Surrogate-model predictions

formula, theory, remark, work of separation [J/m²]
bcc Mo(110)/orthorhombic CaNb2O4(010), ML-estimated r²SCAN+rVV10, this method failed a lab check: work of separation, 1.4
rock-salt ThSe(100)/cubic YPd3(100), ML-estimated r²SCAN+rVV10, -, 2.9
orthorhombic PbBi2S4(001)/monoclinic As2S3(010), ML-estimated r²SCAN+rVV10, -, 0.3
cubic BaMoO3(100)/hexagonal Nb2GaC(0001), ML-estimated r²SCAN+rVV10, -, 3.7
hexagonal Hf(0001)/fcc Au(110), ML-estimated r²SCAN+rVV10, -, 4.1
Cr(110) on W5Si3(101) (W5Si3 structure), ML-estimated r²SCAN+rVV10, "this method has passed no lab check, and failed one on pairs that react", 4
D022 NbGa3(101)/cubic LaPt2(100), ML-estimated r²SCAN+rVV10, -, 2.8
orthorhombic Ca2SnO4(010)/tetragonal Bi2O2Se(101), ML-estimated r²SCAN+rVV10, -, 0.9
cubic InSb(110)/orthorhombic Sb2Se3(100), ML-estimated r²SCAN+rVV10, -, 0.3
orthorhombic RuAs2(001)/cubic GaP(110), ML-estimated r²SCAN+rVV10, -, 1.7
tetragonal Mo5Ge3(110)/orthorhombic BeSiN2(010), ML-estimated r²SCAN+rVV10, this method failed a lab check: work of separation, 2.4
Pnma PtSi(011) on R-3m PdCoO2(01-15), ML-estimated r²SCAN+rVV10, -, 3